# Learned estimates of DFT results for real and hypothetical materials

Task: estimate the ML-r2SCAN+rVV10 result for PdSb₂(100) [Pa3̄]/BaMoO₃(100) [Pm3̄m] (remark: this method failed a lab check).
Answer: work of separation 1.04 J/m²